# Neural-network predictions for known or invented materials

Within ML-r²SCAN+U, Sm2Gd2Cu2TeO10 (P21) (remark: 4f moments left out) is found to have a ferromagnetic stabilization energy relative to the lowest competing magnetic order of -17 meV per magnetic atom.